A fitted model's guesses for known or invented materials (not first-principles results).

Formula & Space group & System & Method & Remark & Result \\
\hline
As4ON6 & Pnnm & N on O's site & ML-r²SCAN with HSE06 band edges & further charges may be stable & (+1/0) thermodynamic transition level above the valence band edge 0.24 eV \\
rhombohedral Na2AmIO6 & #148 & neutral oxygen monovacancy, under oxygen-rich conditions & ML-DFT-r2SCAN & - & E_f 2.26 eV \\
triclinic La7BiIn8O16(O2)8 & #1 & - & ML-r²SCAN+U & - & predicted energy gap 1.27 eV \\
trigonal Ta3C2(10-12) & #164 & - & ML-DFT-r2SCAN & - & workfunction 3.84 eV \\
monoclinic Sc5CdPd2Se4S & #12 & - & ML-r²SCAN+rVV10 & - & bulk modulus 85 GPa \\
orthorhombic Ca7Mn6Ag21Sn6 & #38 & - & ML-DFT-r2SCAN & - & ħω_p 2.57 eV \\
tetragonal Sr3Ir2 & #139 & - & ML-r²SCAN+rVV10 & - & bulk modulus 36.1 GPa \\
cubic Na(110)/tetragonal CuInSe2(101) & - & - & ML-r²SCAN+rVV10 & this method failed a lab check & interfacial work of separation 1.14 J m⁻² \\
monoclinic Cu3Al2(SeO3)6(010) & #14 & from the bulk band edges & ML-DFT-r2SCAN & - & valence band maximum below the vacuum level 6.70 eV \\
U2GaMg3 & R-3m & (01-18) surface & ML-DFT-r2SCAN & - & γ_surf 1.13 J m⁻² \\
triclinic La3InCl12O36 & #1 & - & ML-DFT-r2SCAN & - & bulk modulus 20.6 GPa \\
trigonal Mg2Al2Se4O & #164 & - & ML-r²SCAN+rVV10 & - & isotropic average of the lattice thermal conductivity tensor at 300 K without isotopic disorder (phonon Boltzmann equation, r2SCAN meta-GGA) 6.2 W/(m K) \\